Approximate values: calculated results with some random noise added.

[approximate HSE06 with spin–orbit coupling] The CBO (second layer − the first layer) for the ZnTe0.1875Se0.8125–Mg0.4375Zn0.5625Se heterointerface on a (110) GaAs substrate is 0.1 eV.
Modelling the GaS/PbFI vdW heterojunction (remark: this method failed a lab check: barrier for holes) with approximate r2SCAN+rVV10 with HSE06 band edges, one finds that the VBO (bottom layer − the top layer) is 0.23 eV.
Density functional theory with approximate r2SCAN puts the E_b (solute–vacancy, positive = attractive) for the Zr–vacancy pair moving on the Cu sublattice in fcc copper (Fm-3m) at about 0.33 eV.
For a system consisting of the cubic ZrN(100)/cubic Sc2O3(100) interface (remark: this method failed a lab check: work of separation), the approximate r2SCAN+rVV10 work of separation W_sep is about 0.7 J m⁻².
The entry for Pt diffusing interstitially in monoclinic zirconia (P21/c, net charge 0) (remark: The lowest form's or the saddle's largest moves, in the smaller cell and then in HSE06, add up to over 0.8 Å, so HSE06's value is less sure) records the approximate HSE06 E_mig within the (1 0 0) plane as 2.36 eV.
Approximate r2SCAN with HSE06 band edges E_F − E_v at the interface for an Y2Au contact to SiGe(001) (remark: this method failed its lab check): about 0.55 eV.
Here the pairing energy for Mg_Zr^{-2} + Sc_Zr^{-1} -> (Mg_Zr-Sc_Zr)^{-3} (positive if bound) for a substitutional Sc impurity at the Zr site adjacent to a substitutional Mg impurity at the Zr site in monoclinic zirconia (P21/c) is given by approximate r2SCAN as -0.60 eV.
Checked the approximate HSE06 pairing energy for neutral defects (positive if bound) for a substitutional P impurity at the Si site adjacent to a substitutional N impurity at the C site in zinc-blende silicon carbide and got -0.45 eV.
For Cd substituting for Ga or In at the In0.5Ga0.5P/GaAs(001) interface (1.56×10¹⁴ per cm²), the E(Ga site, 4th atomic layer of GaAs) − E(main interface site) at the approximate r2SCAN level of theory is about 0.03 eV.
The approximate r2SCAN value of the energy barrier for migration along [0 0 1] for W migration by the interstitial mechanism in HfZrO4 (Pc, ordered ferroelectric, charge +2) is about 2.42 eV.
For Fe on Ga's site next to Zn on Ga's site in wurtzite GaN (P63mc), the approximate HSE06 pairing energy for neutral defects (positive if bound) is about 0.09 eV.
The approximate HSE06 with spin–orbit coupling functional places the CBO (second layer − the first layer) for the Al0.8125In0.1875As–Ga0.125In0.875P heterointerface on a (001) InP substrate at -0.37 eV.
Within approximate r2SCAN, the change in the band-edge discontinuities (germanium minus Si0.25Ge0.75) for C substituting for Ge or Si at the interface of Ge grown on Si0.25Ge0.75(001) (1.59×10¹⁴ per cm²) (remark: the alloy is an ordered stand-in) comes to about 0.00 eV.
This section concerns the Ga0.5Al0.5N–Ga0.375Al0.625N heterointerface on a (0001) Al0.5Ga0.5N substrate (remark: this method failed a lab check: barrier for holes), whose VBO (first layer − the second layer) in approximate HSE06 with spin–orbit coupling is about -0.1 eV.
The segregation energy from bulk GaSb obtained with approximate r2SCAN for interfacial Sb-site S in the InAs/GaSb(001) heterostructure (1.33×10¹⁴ per cm²) is -0.33 eV.
